Within ML-r2SCAN+rVV10 with HSE06 band edges, Ba(110) in contact with MgF2(101) is found to have a barrier height Φ_Bn of 1.4 eV.